- In3TeAsS (space group P4mm): ML-r2SCAN+rVV10 estimated bandgap 0.0 eV